# Learned estimates of DFT results for materials that may not exist (not calculations)

Q: What does ML-r²SCAN give for the La-Ni-Ir-Zn compound La3Ni2IrZn3 (P-62m)?
A: The rigidity modulus is 25.0 GPa.

Q: What does an ML model of a dielectric-dependent hybrid with spin–orbit coupling give for the β-(AlxGa1−x)2O3 (x = 0.125)/β-Al0.75In0.5Ga0.75O3 heterojunction grown on β-Ga2O3(010) (remark: this method failed a lab check)?
A: The conduction band offset of the second layer with respect to the first layer is -0.29 eV.

Task: estimate the ML-r2SCAN with HSE06's shift result for amorphous 64TeO2·36GeO2 (remark: a learned potential made the glass; this method failed a lab check).
Answer: predicted Tauc optical gap 3.80 eV

Q: What does ML-r2SCAN with HSE06's shift give for amorphous As36Sb21Te31S12 (remark: a learned potential made the glass; this method failed a lab check)?
A: The predicted Tauc optical gap is 0.73 eV.